Estimated by a model fitted to DFT

Pm-3m Ba3SnO(100) on P-3m1 Rb2PtC2(10-10)
functional: estimated r2SCAN+rVV10
remark: this method failed a lab check: work of separation
work of separation W_sep: 0.62 J/m²

TiAl₃(112)/AlGaN₂(010) [wurtzite (10-10)] interface
functional: estimated r2SCAN+rVV10
remark: this method failed a lab check: work of separation
work of separation W_sep: 2.49 J/m²

V(110) on O-terminated PtCoO₂(0001) (delafossite type)
functional: estimated r2SCAN+rVV10
remark: this method has passed no lab check, and failed one on pairs that react
work of separation W_sep: 6.21 J/m²

ZnO(10-10)/cubic C(111) interface
functional: estimated r2SCAN+rVV10
work of separation W_sep: 3.01 J/m²

LuMg(100)/Fe₃O₄(100) interface
functional: estimated r2SCAN+rVV10
work of separation W_sep: 3.43 J/m²

ZrH₂(101)/TaN(11-20) [P-62m] interface
functional: estimated r2SCAN+rVV10
work of separation W_sep: 2.96 J/m²

Cmcm LaRh(010) on Fm-3m LiCl(100)
functional: estimated r2SCAN+rVV10
remark: this method failed a lab check: work of separation
work of separation W_sep: 0.4 J/m²

Pm-3n Mo3Ge(110) on Pm-3m NiAl(110)
functional: estimated r2SCAN+rVV10
work of separation W_sep: 4.25 J/m²

P4/nmm HfSiS(001) on P6/mmm YCo5(0001)
functional: estimated r2SCAN+rVV10
work of separation W_sep: 2.07 J/m²

V₃Si(110)/Ag₂GeO₃(001) interface
functional: estimated r2SCAN+rVV10
remark: this method failed a lab check: work of separation
work of separation W_sep: 4 J/m²

Mo₃Al₂C(110)/NbIr(110) interface
functional: estimated r2SCAN+rVV10
work of separation W_sep: 4.56 J/m²

Cr(110)/Cu(100) interface
functional: estimated r2SCAN+rVV10
work of separation W_sep: 3.93 J/m²

Fd-3m YRh2(110) on Fm-3m Cs2ZrCl6(110)
functional: estimated r2SCAN+rVV10
remark: this method failed a lab check: work of separation
work of separation W_sep: 0.65 J/m²

Pnma CaMnO3(010) on Fm-3m Rb2TeCl6(100)
functional: estimated r2SCAN+rVV10
work of separation W_sep: 0.49 J/m²

V₃Ge(110)/CoPt(001) interface
functional: estimated r2SCAN+rVV10
work of separation W_sep: 5.57 J/m²

Pm-3m ScPd3(100) on P21/c Ca3WO6(001)
functional: estimated r2SCAN+rVV10
remark: this method failed a lab check: work of separation
work of separation W_sep: 2.15 J/m²

hexagonal La(0001)/MnGa(001) interface
functional: estimated r2SCAN+rVV10
work of separation W_sep: 2.64 J/m²

Cu₃Au(111) on Al₂O₃(0001) (corundum structure)
functional: estimated r2SCAN+rVV10
remark: this method failed a lab check: a work of adhesion's change between two substrates
work of separation W_sep: 1.29 J/m²

V₈N(110)/LaMg₂(110) interface
functional: estimated r2SCAN+rVV10
work of separation W_sep: 2.77 J/m²

Ti(0001)/Ta₃I₇(001) interface
functional: estimated r2SCAN+rVV10
remark: this method failed a lab check: work of separation
work of separation W_sep: 0.87 J/m²

YPt₃(111)/VN(100) interface
functional: estimated r2SCAN+rVV10
work of separation W_sep: 2.22 J/m²

I4/mcm Mo2B(001) on Im-3m Ta(110)
functional: estimated r2SCAN+rVV10
work of separation W_sep: 5.7 J/m²

SrHg(100)/tetragonal YSi₂(103) interface
functional: estimated r2SCAN+rVV10
work of separation W_sep: 1.47 J/m²

TaB₂(0001)/HfN(100) interface
functional: estimated r2SCAN+rVV10
work of separation W_sep: 3.32 J/m²

Ag₃Sn(100)/ZnRh₂O₄(111) interface
functional: estimated r2SCAN+rVV10
remark: this method failed a lab check: work of separation
work of separation W_sep: 1.8 J/m²

NiSb(0001)/Sr₂NI(0001) interface
functional: estimated r2SCAN+rVV10
remark: this method failed a lab check: work of separation
work of separation W_sep: 0.64 J/m²

As₂S₃(010)/TlInTe₂(110) interface
functional: estimated r2SCAN+rVV10
work of separation W_sep: 0.28 J/m²

P6/mmm LaGa2(10-11) on Cmcm DyCl3(010)
functional: estimated r2SCAN+rVV10
remark: this method failed a lab check: work of separation
work of separation W_sep: 0.6 J/m²

TbHg(100)/CoCr₂O₄(100) interface
functional: estimated r2SCAN+rVV10
remark: this method failed a lab check: work of separation
work of separation W_sep: 4.02 J/m²

PrMg(111)/Al(111) interface
functional: estimated r2SCAN+rVV10
work of separation W_sep: 2.21 J/m²

Ag₂GeO₃(011)/Na₂PtO₂(011) interface
functional: estimated r2SCAN+rVV10
work of separation W_sep: 1.31 J/m²

Cu(110)/ScB₂(0001) interface
functional: estimated r2SCAN+rVV10
work of separation W_sep: 4.1 J/m²